# ML estimates for materials that may not exist (not first-principles results)

[ML-r²SCAN] Gd3Sc9O2 (No. 164), neutral Sc vacancy defect (Vac(Sc)), Sc-rich: ΔEf = 1.59 eV
[ML-r²SCAN] Zn5S4 (No. 12), neutral S vacancy defect (Vac(S)), S-rich: ΔEf = 2.97 eV
[ML-r²SCAN+rVV10] Bi4Au4Ca (No. 87), neutral Ca vacancy defect (Vac(Ca)), Ca-rich: ΔEf = 2.97 eV
[ML-r²SCAN] Sc3Ir3Al7Si5 (P63/mmc), neutral Ir vacancy, Ir-rich: ΔEf = 4.09 eV
[ML-r²SCAN] B2Pd2O7 (No. 227), neutral O vacancy defect (Vac(O)), O-rich: ΔEf = 1.78 eV
[ML-r²SCAN] Ti7O8 (No. 2), neutral O vacancy defect (Vac(O)), O-rich: ΔEf = 5.61 eV
[ML-r²SCAN] ZnBaSe2 (No. 152), neutral Se vacancy defect (Vac(Se)), Se-rich: ΔEf = 3.36 eV
[ML-r²SCAN] Ti2ZrO4 (No. 63), neutral O vacancy defect (Vac(O)), O-rich: ΔEf = 5.96 eV
[ML-r²SCAN] IrMgSb (No. 62), neutral Mg vacancy defect (Vac(Mg)), Mg-rich: ΔEf = 1.53 eV
[ML-r²SCAN+rVV10] TiCrGaO6 (No. 102), neutral O vacancy defect (Vac(O)), O-rich: ΔEf = 1.09 eV
[ML-r²SCAN] NiMnZr4 (No. 1), neutral Zr vacancy defect (Vac(Zr)), Zr-rich: ΔEf = 2.42 eV
[ML-r²SCAN] Mg8Ni4B (Fd-3m), neutral Mg vacancy, Mg-rich: ΔEf = 1.39 eV
[ML-r²SCAN+rVV10] BiSbSe2S (No. 12), neutral S vacancy defect (Vac(S)), S-rich: ΔEf = 1.81 eV
[ML-r²SCAN+rVV10] ThMgRb2Se4 (No. 10), neutral Se vacancy defect (Vac(Se)), Se-rich: ΔEf = 4.53 eV
[ML-r²SCAN+rVV10] Co4MnMg9Te12Se2 (No. 215), neutral Mg vacancy defect (Vac(Mg)), Mg-rich: ΔEf = 3.18 eV
[ML-r²SCAN+rVV10] Ca3PN (Pnma), neutral N vacancy, N-rich: ΔEf = 3.82 eV
[ML-r²SCAN] DyHf4N6 (C2/m), neutral N vacancy, N-rich: ΔEf = 4.18 eV
[ML-r²SCAN] BaC4N6 (No. 1), neutral N vacancy defect (Vac(N)), N-rich: ΔEf = 1.55 eV
[ML-r²SCANh] CuAlO2 (R-3m), neutral O vacancy, O-rich: ΔEf = 6.13 eV
[ML-r²SCAN] Zn4InSc2 (No. 63), neutral Zn vacancy defect (Vac(Zn)), Zn-rich: ΔEf = 1.06 eV
[ML-HSE06] Ag2BaSiO4 (Pc), neutral O vacancy, O-rich: ΔEf = 3.61 eV
[ML-r²SCAN+rVV10] Zr2Ra3S7 (No. 139), neutral Ra vacancy defect (Vac(Ra)), Ra-rich: ΔEf = 6.72 eV
[ML-r²SCAN+U] CoGdO3 (No. 167), neutral Gd vacancy defect (Vac(Gd)), Gd-rich: ΔEf = 12.22 eV
[ML-r²SCAN] In2BaAg (No. 12), neutral In vacancy defect (Vac(In)), In-rich: ΔEf = 1.09 eV
[ML-r²SCAN] Sr3(PO4)2 (C2/c), neutral P vacancy, P-rich: ΔEf = 12.68 eV
[ML-r²SCAN] V25Pd27Sn26 (R3), neutral V vacancy, V-rich: ΔEf = 0.74 eV
[ML-r²SCAN] TiAl2MgN4 (No. 164), neutral N vacancy defect (Vac(N)), N-rich: ΔEf = 2.91 eV
[ML-r²SCAN] Zr2PbO6 (No. 12), neutral Pb vacancy defect (Vac(Pb)), Pb-rich: ΔEf = 7.31 eV
[ML-r²SCAN+rVV10] Na4AgBr6 (Cc), neutral Ag vacancy, Ag-rich: ΔEf = 1.70 eV
[ML-r²SCAN] Ti8Zr7N6 (R-3m), neutral N vacancy, N-rich: ΔEf = 4.30 eV
[ML-r²SCAN+rVV10] ScCuO2 (No. 122), neutral Sc vacancy defect (Vac(Sc)), Sc-rich: ΔEf = 7.38 eV
[ML-r²SCAN] SnTaP (No. 62), neutral P vacancy defect (Vac(P)), P-rich: ΔEf = 2.12 eV